Machine-learning estimates, not calculations

* α-Al2O3, first-neighbour pair formed by the Fe_Al substitutional defect and one Al atom in an interstitial position: ML-estimated HSE06 (remark: shallow levels aren't counted) transition level above valence band (+2/+1) 5.72 eV
* monoclinic ZrO2, K occupying one Zr site directly beside C occupying one O site: estimated HSE06 (remark: shallow levels aren't counted) transition level above valence band (+3/+1) 2.67 eV
* Ga2O3 (C2/m), vacancy-mediated rhenium diffusion, β-phase, on Ga's site, paired with a vacancy of Ga, charge -3: ML-estimated r2SCAN migration barrier 2.54 eV
* 4H-carborundum, vanadium-for-C substitution adjacent to interstitial C: ML-HSE06 hybrid DFT (remark: shallow levels aren't counted) transition level above valence band (+2/+1) 1.05 eV
* InGaZnO4 (P2/m), Al on Zn's site next to Fe on Ga's site, an ordered alloy: ML-estimated HSE06 E_B (neutral) 0.7 eV
* germanium, one As atom in place of a host Ge atom adjacent to one Cl atom in an interstitial position: ML-HSE06 binding energy when E_F lies at the conduction band's bottom 0.62 eV
* ZnSe, Zr_i(+4), zinc-blende: surrogate r2SCAN migration barrier 1.67 eV
* Si3N4 (P63/m), diffusing Fe interstitials with charge +3, β-phase: ML-r2SCAN migration barrier 0.35 eV